# Estimates from a network trained on simulations for materials that may not exist (not simulated directly)

We ran ML-r²SCAN+rVV10 on Cs1 O12 S2 V3 (C2, #5) and found that its electron mass (along c) is 9.5 m_e. When Cd1 Cu2 S4 Si1 (Pmn2<sub>1</sub>, #31) is calculated with ML-r2SCAN, the electron mass (along c) is 0.238 m_e. When Na5Te3 (I4/m) is calculated with ML-r²SCAN+rVV10, the electron mass (along c) is 0.229 m_e. We ran ML-r2SCAN on BiZr<sub>31</sub>O<sub>64</sub> (bismuth zirconium oxide) (Cm, #8) and found that its electron mass (along c) is 4.5 m_e. When Cd3 O18 Rh2 Se6 (R-3c, #167) is calculated with ML-r2SCAN, the electron mass (along c) is 2.68 m_e. We ran ML-r²SCAN+U on Co3 F20 Na5 Pt1 S1 Ti1 (R-3m, #166) and found that its electron mass (along c) is 17.6 m_e. When Ag1 La1 S1 Se2 Sn1 (P2<sub>1</sub>/c, #14) is calculated with ML-r²SCAN+rVV10, the electron mass (along c) is 1.07 m_e. We ran ML-r2SCAN on H6 La1 O12 P3 (R3c, #161) and found that its electron mass (along c) is 7.3 m_e. When Na5Ta5As6P4O40 (P-3m1) is calculated with ML-r2SCAN, the electron mass (along c) is 4.1 m_e. When N3 Na1 Si2 (Cmc2<sub>1</sub>, #36) is calculated with ML-r2SCAN, the electron mass (along c) is 0.45 m_e. We ran ML-r²SCAN+rVV10 on At1 I1 K2 (P3m1, #156) and found that its electron mass (along c) is 0.33 m_e. When rhombohedral Li6 O6 Os1 Rb1 (R-3m, rhombohedral) is calculated with ML-r2SCAN, the electron mass (along c) is 16.8 m_e. When CaRhF<sub>6</sub> (calcium rhodium fluoride) (R-3m, #166) is calculated with ML-r2SCAN, the electron mass (along c) is 9.2 m_e. When In2 Ni5 O10 Ti1 (Pmc2<sub>1</sub>, #26) is calculated with ML-r²SCAN+U, the electron mass (along c) is 0.83 m_e. When Li<sub>2</sub>TbYTe<sub>4</sub> (lithium terbium yttrium telluride) (P2/m, #10) is calculated with ML-r²SCAN+rVV10, the electron mass (along c) is 0.53 m_e. When C<sub>8</sub>H<sub>6</sub>GeCl<sub>2</sub>N<sub>4</sub> (Cmcm, #63) is calculated with ML-r²SCAN+rVV10, the electron mass (along c) is 1.99 m_e. We ran ML-r²SCAN+U on NiCoTa<sub>4</sub>O<sub>12</sub> (nickel cobalt tantalum oxide) (R-3m, #166) and found that its electron mass (along c) is 1.37 m_e. We ran ML-r²SCAN+U on potassium manganese chloride (KMnCl<sub>3</sub>) (P4/mbm, #127) and found that its electron mass (along c) is 1.75 m_e. When Ba<sub>2</sub>LuMoO<sub>6</sub> (barium lutetium molybdenum oxide) (C2, #5) is calculated with ML-r²SCAN+U, the electron mass (along c) is 1.00 m_e. We ran ML-r2SCAN on Al1 H1 K1 Sb1 (P6<sub>3</sub>mc, #186) and found that its electron mass (along c) is 1.10 m_e. We ran ML-r2SCAN on F4 Se1 Y2 (R-3m, #166) and found that its electron mass (along c) is 1.12 m_e. We ran ML-r²SCAN+rVV10 on C<sub>5</sub>HAgIN<sub>3</sub>S (P2<sub>1</sub>/c, #14) and found that its electron mass (along c) is 4.3 m_e. We ran ML-r²SCAN+rVV10 on TlKSBr6 (P-42m) and found that its electron mass (along c) is 0.83 m_e. We ran ML-r²SCAN+rVV10 on K<sub>4</sub>HgAs<sub>2</sub> (potassium mercury arsenide) (R-3m, #166) and found that its electron mass (along c) is 0.237 m_e. When Cs3Rb2LuScF11 (P312) is calculated with ML-r2SCAN, the electron mass (along c) is 0.55 m_e. We ran ML-r2SCAN on Rb3Ca2F7 (I4/mmm) and found that its electron mass (along c) is 0.59 m_e. When CaPb<sub>2</sub>SnCl<sub>8</sub> (calcium lead tin chloride) (P2/m, #10) is calculated with ML-r²SCAN+rVV10, the electron mass (along c) is 0.73 m_e. We ran ML-r²SCAN+rVV10 on Au14 C6 Ge3 N2 O6 (P2<sub>1</sub>2<sub>1</sub>2, #18) and found that its electron mass (along c) is 1.30 m_e. When As1 Mg3 N10 W3 Y3 (R3, #146) is calculated with ML-r2SCAN, the electron mass (along c) is 1.18 m_e. When Ag4 Ba3 F4 Ra1 Te4 (P1, #1) is calculated with ML-r2SCAN, the electron mass (along c) is 0.42 m_e. We ran ML-r2SCAN on Ba3Ra3Li2TaNbO12 (R-3c) and found that its electron mass (along c) is 1.51 m_e. When RaGa2Se4 (I422) is calculated with ML-r²SCAN+rVV10, the electron mass (along c) is 0.266 m_e.